ML estimates for possibly hypothetical materials (not calculations)

formula	symmetry	system	functional	ionization energy [eV]
(10-13) TlAlCr<sub>2</sub>O<sub>8</sub> surface	#164	from the bulk band edges	ML-HSE06 hybrid DFT	8.6